Approximate values from a learned model for known or invented materials (not simulated directly).

Within ML-r²SCAN, Ca$_{2}$Pd$_{9}$B$_{6}$ (R$\bar{3}$c) is found to have a B$_{0}$ of 153 GPa. Within ML-r2SCAN with HSE06 band edges, the point defect Va$_{O}$ in yttrium aluminum garnet (Y$_{3}$Al$_{5}$O$_{12}$) (Ia$\bar{3}$d) (defect formation energy minimized over growth conditions) (remark: further charges may be stable) is found to have an energy of defect formation with the Fermi level at the gap centre of 0.10 eV. Ti$_{3}$Zn$_{4}$Ag$_{2}$ (C2/m) was studied in ML-r²SCAN, where its intraband plasma frequency equals 2.99 eV. Within ML-r2SCAN+rVV10, amorphous 70Ta$_{2}$O$_{5}$·24Y$_{2}$O$_{3}$·6Nb$_{2}$O$_{5}$ (remark: a learned potential made the glass) is found to have a Young's modulus of 95 GPa. Within ML-HSE06+SOC, the GaP/In$_{0.1875}$Ga$_{0.8125}$P$_{0.125}$Sb$_{0.875}$ heterojunction grown on GaSb(001) (remark: this method failed a lab check) is found to have a conduction band offset E$_{c}$(In$_{0.1875}$Ga$_{0.8125}$P$_{0.125}$Sb$_{0.875}$) − E$_{c}$(GaP) of 0.47 eV. Within ML-r2SCAN+rVV10, K$_{3}$TlSb$_{2}$ (Imma) is found to have a m$_{e}$* of 0.59 m0. Ra$_{2}$YbBiO$_{6}$ (Fm$\bar{3}$m) was studied in ML-HSE, where its predicted electronic band gap equals 3.39 eV. BaCaMn$_{2}$Cd$_{2}$S$_{6}$ (P$\bar{3}$m1) was studied in ML-r²SCAN, where its elastic shear modulus equals 21.7 GPa. Within ML-r2SCAN on a learned potential's paths, N vacancy migration in ScTi$_{7}$Mo$_{4}$N$_{16}$ (I2$_{1}$2$_{1}$2$_{1}$) (path: the easiest) is found to have a migration barrier E$_{m}$ of 1.94 eV. Ti$_{3}$Ag$_{4}$C$_{2}$ (C2) was studied in ML-r²SCAN, where its predicted electronic band gap equals 0.00 eV. Within ML-r2SCAN+rVV10, Mg$_{2}$Mn$_{2}$SnSb (P4mm) is found to have a B$_{0}$ of 57 GPa. the Si$_{2}$N$_{2}$O (010) (sinoite structure)–Cr (110) interface was studied in ML-r2SCAN+rVV10 with HSE06 band edges, where its n-type Schottky barrier equals 3.78 eV.